ML-DFT (r2SCAN) predicts that the yttrium aluminum silicide Y2Al3Si2 [C2/m] has an imaginary part of the interband dielectric function at 5 eV of 9.
ML-DFT (r2SCAN) predicts that GaLaCu4 [P6/mmm] has a cohesive energy per atom of 3.9 eV atom⁻¹.
ML-DFT (r2SCAN) gives Ti5Sn2Bi2 [Cmce] a 450 nm reflectance of 44 %.
ML-DFT (r2SCAN) gives CaScBO4 [P2_1/m] a phonon free energy Fph(298 K) of 68 meV atom⁻¹.
ML-r2SCAN+rVV10 shifted to the HSE06 gap predicts that the rubidium phosphide RbP5 [Pmc2_1] has a predicted absorption onset relative to the band gap of 0.14 eV.
ML-r2SCAN+rVV10 and r2SCAN gives SrCaCdSbAs [Cmc2_1] a (k_t²)_max of 0.9 %.
ML-DFT (r2SCAN) predicts that MgRh3Sn2 intermetallic [Cmmm] has a bulk modulus (K) of 165 GPa.
ML-DFT (r2SCAN) predicts that RbZr(HPO4)(PO4) [P2/c] has a r2SCAN gap without SOC of 5.2 eV.
ML-DFT (r2SCAN) gives the barium magnesium chromium oxide Ba7Mg9CrO19 [P1] a Pugh's ratio B/G of 2.0.
ML-DFT (r2SCAN) gives CaMg3In2 intermetallic [P6_3/mmc] a real part ε1 of the complex permittivity for 633 nm light of -16.
ML-DFT (r2SCAN) predicts that MgGa2 intermetallic [I4/mmm] has an imaginary part of the relative permittivity at 633 nm of 44.
ML-r2SCAN shifted to the HSE06 gap gives K2NbMo7S16 [P1] a birefringence at a wavelength of 589 nm of 0.6.